# Properties predicted by machine learning for possibly hypothetical materials (not calculations)

crystal; space group; theory; estimated bandgap [eV]
Cs4Rb2ScCr3As7; P4/mmm; ML-r2SCAN+rVV10; 0.00